Learned estimates of DFT results for known or invented materials

| Formula | Functional | Remark | Result |
|---|---|---|---|
| solid solution of thallium in copper at a temperature of 450 K | ML-DFT (r2SCAN) | - | free energy of segregation to grain boundaries -0.8 eV |
| amorphous Ag59Pd41 oxide | ML-r²SCAN with HSE06's shift | a learned potential made the glass; this method failed a lab check | predicted Tauc gap 2.4 eV |